Crystal & Functional & Remark & Valence offset (film less substrate) [eV] \\
\hline
BeS (110) on a BeO (11-20) substrate & ML-r2SCAN+rVV10 with HSE06 band edges & - & 2.49 \\
Si (111) on a Si (100) substrate & ML-r2SCAN+rVV10 with HSE06 band edges & - & -0.01 \\
P63/mmc BaNiO3(11-20) on Pnma Sr3SiO(100) & ML-r2SCAN+rVV10 with HSE06 band edges & - & -2.89 \\
R-3m RbTbSe2(11-20) on F-43m GaAs(110) & ML-r2SCAN+rVV10 with HSE06 band edges & 4f levels left out & -0.82 \\
Lu2O3 (110) on a SnO2 (100) substrate & ML-r2SCAN+rVV10 with HSE06 band edges & - & 1.05 \\
SrO (100) on a La2O2Te (101) substrate & ML-r2SCAN+rVV10 with HSE06 band edges & - & -1.93 \\
Ac2O3 (0001) on a BaSe3 (100) substrate & ML-r2SCAN+rVV10 with HSE06 band edges & - & -1.00 \\
K2O (110) on a SnTe (100) substrate & ML-r2SCAN+rVV10 with HSE06 band edges & - & -1.87 \\
MgSiN2 (010) on an AlPO4 (0001) substrate & ML-r2SCAN+rVV10 with HSE06 band edges & - & 2.62 \\
Sr2B2O5 (101) on a CaF2 (111) substrate & ML-r2SCAN+rVV10 with HSE06 band edges & - & 2.85 \\
Pnma Bi2S3(100) on Fm-3m SrSe(100), fit 2 & ML-r2SCAN+rVV10 with HSE06 band edges & - & -0.71 \\
AlF3 (10-14) on a CdTe (110) substrate & ML-r2SCAN+rVV10 with HSE06 band edges & - & -6.66 \\